* KNaPtSe$_2$ (space group Cmc2$_1$, no. 36): ML-r2SCAN+rVV10 shifted to the HSE06 gap RI (long-wavelength limit) 2.46
* Zr$_2$SiBi (space group R$\bar{3}$m, no. 166): ML-r²SCAN ⟨ε$_2$^inter⟩ (800–2500 nm) 19.4